Surrogate-model predictions

ML-r2SCAN+rVV10 predicts that I4/m Ba2CaWO6(110) on Pm-3m BaZrO3(100) has an interface separation energy of 2.7 J/m^2.
ML-r2SCAN+rVV10 gives tetragonal CoPt(001) on a hexagonal Mg(0001) substrate an interface separation energy of 3.49 J/m^2.
ML-r2SCAN+rVV10 predicts that cubic Ni3Ge(111) on a tetragonal Ta2Se(001) substrate has an interface separation energy of 0.89 J/m^2.
ML-r2SCAN+rVV10 gives Fm-3m Au(111) on P6222 NbGe2(10-10) an interface separation energy of 2.39 J/m^2.
ML-r2SCAN+rVV10 predicts that rhombohedral HgIn(01-12) on a tetragonal SnO2(101) substrate (remark: this method failed a lab check: work of separation) has an interface separation energy of 1.26 J/m^2.
ML-r2SCAN+rVV10 predicts that Cmcm Ta3N5(001) on Pnma Ca2Sn(100) has an interface separation energy of 1.79 J/m^2.
ML-r2SCAN+rVV10 predicts that tetragonal MnIr(101) on a monoclinic Lu2Si2O7(110) substrate (remark: this method failed a lab check: work of separation) has an interface separation energy of 1.15 J/m^2.
ML-r2SCAN+rVV10 predicts that tetragonal IrO2(100) on a tetragonal AgAlTe2(110) substrate (remark: this method failed a lab check: work of separation) has an interface separation energy of 1.63 J/m^2.
ML-r2SCAN+rVV10 predicts that P63/mmc Ho(10-10) on I4/mcm Zr2Si(101) has an interface separation energy of 2.84 J/m^2.
ML-r2SCAN+rVV10 predicts that orthorhombic LaFeO3(100) on a tetragonal Ag2ZnSnS4(001) substrate has an interface separation energy of 0.69 J/m^2.
ML-r2SCAN+rVV10 predicts that orthorhombic V2C(010) on an orthorhombic NiSi(001) substrate has an interface separation energy of 4.34 J/m^2.
ML-r2SCAN+rVV10 predicts that Pnma CaTiO3(010) on P63/mmc WS2(0001) has an interface separation energy of 0.47 J/m^2.
ML-r2SCAN+rVV10 predicts that rhombohedral SrSn2As2(0001) on a hexagonal SrAgP(10-12) substrate (remark: this method failed a lab check: work of separation) has an interface separation energy of 0.73 J/m^2.
ML-r2SCAN+rVV10 predicts that cubic CdF2(110) on a cubic BP(110) substrate has an interface separation energy of 1.36 J/m^2.
ML-r2SCAN+rVV10 predicts that the CuAu(101)/PdCoO2(01−11) interface (remark: this method has passed no lab check, and failed one on pairs that react) has a work of interfacial separation per unit area of 1.77 J/m^2.
ML-r2SCAN+rVV10 gives trigonal CaMg2N2(0001) on a rhombohedral KLaTe2(0001) substrate an interface separation energy of 0.26 J/m^2.